Estimates, from a fitted model

compound | ML-estimated fundamental band gap [eV]
Cu2Zn0.6Cd0.4SnS4, 1.41
Na3Nd2Ta3Tl8S16, 1.85
Ge0.75Sn0.25Se, 0.99
Co0.26Fe0.74SiS3, 1.59
SrAl0.97Ga0.03SiH, 0.63
InSb4Se8, 1.04
Rb0.6LiCa0.4AlF6, 10.89
Al2Cr4FeLiS11, 1.03